Predictions of a model fitted to DFT for known or invented materials

At the ML-r²SCAN+rVV10 with HSE06 band edges level, a Nb₃Si₂ (111)/Sr₃Sn₂O₇ (100) Schottky contact (remark: this method failed a lab check) shows a Schottky barrier to the conduction band of 0.01 eV.
According to ML-r²SCAN+rVV10 with HSE06 band edges, a LaMg₃ (110)/cubic SrZrO₃ (100) Schottky contact (remark: this method failed a lab check) has a Schottky barrier to the conduction band of 0.72 eV.
At the ML-r²SCAN+rVV10 with HSE06 band edges level, a PtSn (10-11)/GdTaO₄ (010) Schottky contact (remark: this method failed a lab check; 4f levels left out) shows a Schottky barrier to the conduction band of 1.28 eV.
According to ML-r²SCAN+rVV10 with HSE06 band edges, a W₅Si₃ (110)/NaMgAs (001) Schottky contact (remark: this method failed a lab check) has a Schottky barrier to the conduction band of 0.35 eV.
At the ML-r²SCAN+rVV10 with HSE06 band edges level, a Ta (110)/Bi₄Ge₃O₁₂ (110) Schottky contact (remark: this method failed a lab check) shows a Schottky barrier to the conduction band of 1.64 eV.
According to ML-r²SCAN+rVV10 with HSE06 band edges, a Ru (10-11)/Ag₂BaSnS₄ (100) Schottky contact (remark: this method failed a lab check) has a Schottky barrier to the conduction band of 1.20 eV.
According to ML-r²SCAN+rVV10 with HSE06 band edges, a Cu₃Al (001)/Ba₂ZrS₄ (001) Schottky contact (remark: this method failed a lab check) has a Schottky barrier to the conduction band of -0.65 eV.
According to ML-r²SCAN+rVV10 with HSE06 band edges, a TaP (001)/CrN (100) Schottky contact (remark: this method failed a lab check) has a Schottky barrier to the conduction band of 0.39 eV.
According to ML-r²SCAN+rVV10 with HSE06 band edges, a TaAs (103)/LaCuO₂ (01-12) Schottky contact (remark: this method failed a lab check) has a Schottky barrier to the conduction band of 1.78 eV.
According to ML-r²SCAN+rVV10 with HSE06 band edges, a V₃B₄ (001)/BaMg₂As₂ (10-11) Schottky contact, fit 2 (remark: this method failed a lab check) has a Schottky barrier to the conduction band of 0.02 eV.
According to ML-r²SCAN+rVV10 with HSE06 band edges, Pm-3m BaMoO3(100) on Pnma PrYO3(101), fit 3 (remark: this method failed a lab check; 4f levels left out) has a Schottky barrier to the conduction band of 2.79 eV.
According to ML-r²SCAN+rVV10 with HSE06 band edges, Pm-3m Sc3InN(111) on F-43m NbRuSb(110) (remark: this method failed a lab check) has a Schottky barrier to the conduction band of 0.34 eV.